Machine-learning estimates, not calculations

Formula; Space group; System; Theory; Remark; Result
HfZrO4; Pc; Re on Zr's site next to Ti on Hf's site, an ordered alloy; surrogate HSE06; shallow levels aren't counted; 0/-1 charge-state transition energy above the VBM 3.75 eV
alpha-quartz GeO2; P3121; first-neighbour pair formed by substitutional Mg on the Ge site and one Cl atom in an interstitial position; estimated HSE06; -; E_B (neutral) 3.2 eV
InGaZnO4; P2/m; Zr substituting for In in the first coordination shell of a single Sn atom replacing Ga, an ordered alloy; ML-HSE06; -; equilibrium binding energy at the valence band's top -0.2 eV
rhombohedral LaAlO3; R-3c; C_Al-Ga_La complex; ML-predicted HSE06; -; binding energy (positive if they attract) (C_Al(+3) + Ga_La(+1) → C_Al–Ga_La(+4)) 0.64 eV
elemental silicon; -; Na interstitial neighboring a vanadium interstitial; surrogate HSE; -; association energy for (Na_i-vanadium_i)^{0} from Na_i^{+} + vanadium_i^{0} + e⁻ (isolated defects minus complex) 0.57 eV
theta-Al2O3; -; vacancy of O next to interstitial C; ML-predicted HSE06; shallow levels aren't counted; ε(+4/+3) referenced to the valence band edge 0.62 eV
monoclinic HfO2; -; vacant O site beside Na substituting for Hf; ML-HSE06; -; binding energy (positive if they attract) (Na_Hf(-3) + v_O(0) → Na_Hf–v_O(-3)) 0.26 eV
Ge; Fd-3m; Sb_Ge with a neighbouring V_Ge in the -1 charge state, diamond-cubic; estimated r2SCAN; -; migration energy 1.01 eV
WS2; -; Hf on interstitial sites with charge +2, bulk 2H; estimated r2SCAN; -; long-range migration barrier 1.71 eV
rutile TiO2; -; nearest-neighbor pair of a C_i interstitial and a carbon atom occupying a titanium site; ML-HSE06; -; fixed-charge binding energy for C_Ti(0) + C_i(0) → C_Ti–C_i(0) 2.37 eV
orthorhombic Si2N2O; -; P in place of one Si atom paired with a Ni atom at an interstitial site; estimated HSE06; shallow levels aren't counted; transition level below conduction band (+2/+1) 5.41 eV
wurtzite GaN; -; complex of Nb substituting for Ga and a H_i interstitial; surrogate HSE06; -; binding energy (positive if they attract) (between neutral defects) 1.69 eV